Estimates for ideal, clean interfaces

According to surrogate r2SCAN+rVV10, FeRh(110) covered by TaNi₂(112) has a work of separation of 4.1 J/m².

At the surrogate r2SCAN+rVV10 level, MgGeAs₂(001) covered by SrTl(110) (remark: this method failed a lab check: work of separation) shows a work of separation of 1.5 J/m².

According to surrogate r2SCAN+rVV10, Sr₂Ru₃O₁₀(101̄) covered by TiRu(100) has a work of separation of 6.8 J/m².

At the surrogate r2SCAN+rVV10 level, MnAs(101̄0) covered by TiAlN₂(110) [rock salt (100)] shows a work of separation of 0.9 J/m².

According to surrogate r2SCAN+rVV10, Fm-3m Cu(111) on P-31m CdAs2O6(10-11) (remark: this method failed a lab check: work of separation) has a work of separation of 1.2 J/m².

At the surrogate r2SCAN+rVV10 level, NaI(110) covered by Sn(100) (remark: this method failed a lab check: work of separation) shows a work of separation of 0.3 J/m².

According to surrogate r2SCAN+rVV10, Pnma Co2Si(101) on P-3m1 Sb2Te(0001) has a work of separation of 2 J/m².

According to surrogate r2SCAN+rVV10, Fm-3m K2O(111) on R-3m Bi4Te3(10-14) has a work of separation of 0.3 J/m².

At the surrogate r2SCAN+rVV10 level, YPd₃(111) covered by Ti₂InN(0001) shows a work of separation of 3.8 J/m².

At the surrogate r2SCAN+rVV10 level, PtIn₂(110) covered by NiSi₂(110) shows a work of separation of 1.9 J/m².

At the surrogate r2SCAN+rVV10 level, Pmmn Cu3Sn(100) on C2/c Ta6S(100) shows a work of separation of 2.8 J/m².

According to surrogate r2SCAN+rVV10, MgTe₂(110) covered by NiAl(110) (remark: this method failed a lab check: work of separation) has a work of separation of 1.3 J/m².

According to surrogate r2SCAN+rVV10, VRh₃(111) covered by ScPd₃(100) has a work of separation of 4.1 J/m².

According to surrogate r2SCAN+rVV10, PrCd(111) covered by LaMg₃(111) has a work of separation of 2.1 J/m².

At the surrogate r2SCAN+rVV10 level, RbHoS₂(112̄0) covered by hexagonal YSi₂(101̄0) (remark: this method failed a lab check: work of separation) shows a work of separation of 0.6 J/m².

At the surrogate r2SCAN+rVV10 level, NaI(110) covered by NbTe₂(201̄) (remark: this method failed a lab check: work of separation) shows a work of separation of 0.2 J/m².

According to surrogate r2SCAN+rVV10, MgSiAs₂(101) covered by TbAs(100) (remark: this method failed a lab check: work of separation) has a work of separation of 0.9 J/m².

At the surrogate r2SCAN+rVV10 level, Ba₂ZnN₂(001) covered by Ag(111) (remark: this method failed a lab check: work of separation) shows a work of separation of 0.9 J/m².

According to surrogate r2SCAN+rVV10, P6/mmm MgB2(10-11) on P-3c1 Mg4Nb2O9(0001) (remark: this method failed a lab check: work of separation) has a work of separation of 1.1 J/m².

At the surrogate r2SCAN+rVV10 level, hexagonal CdSe(0001)A covered by MoP₂(111) (remark: this method failed a lab check: work of separation) shows a work of separation of 0.7 J/m².

At the surrogate r2SCAN+rVV10 level, Pnnm Zr2Se(100) on Pm-3m YZn(110) shows a work of separation of 1.9 J/m².

According to surrogate r2SCAN+rVV10, Co₂MnSi(110) covered by hexagonal La(0001) has a work of separation of 3.1 J/m².

At the surrogate r2SCAN+rVV10 level, CeO₂(111) covered by MnGa(001) (remark: this method failed a lab check: work of separation) shows a work of separation of 2.3 J/m².

At the surrogate r2SCAN+rVV10 level, W(110) on Ru-ended RuSi(111) (caesium chloride structure) (remark: this method has passed no lab check, and failed one on pairs that react) shows a work of separation of 4.6 J/m².

According to surrogate r2SCAN+rVV10, HoRh(110) covered by ZrTe₂(0001) has a work of separation of 1.5 J/m².

At the surrogate r2SCAN+rVV10 level, Rb₂O(111) covered by trigonal SiO₂(011̄1) shows a work of separation of 0.8 J/m².

According to surrogate r2SCAN+rVV10, Ga₂AsP(112) [zincblende (110)] covered by HfB₂(101̄1) (remark: this method failed a lab check: work of separation) has a work of separation of 1.8 J/m².

According to surrogate r2SCAN+rVV10, cubic ZnS(110) covered by Pd₃Sn(110) (remark: this method failed a lab check: work of separation) has a work of separation of 1.5 J/m².

According to surrogate r2SCAN+rVV10, Fm-3m InTe(100) on Fm-3m MgO(100) (remark: this method failed a lab check: work of separation) has a work of separation of 0.4 J/m².

According to surrogate r2SCAN+rVV10, Ta₂N(0001) covered by FePt(100) has a work of separation of 6.1 J/m².

At the surrogate r2SCAN+rVV10 level, Cs₂TeBr₆(111) covered by β-Co(100) (remark: this method failed a lab check: work of separation) shows a work of separation of 0.9 J/m².

At the surrogate r2SCAN+rVV10 level, P21/m HfTe3(001) on P63/mmc Hf2S(0001) shows a work of separation of 2.5 J/m².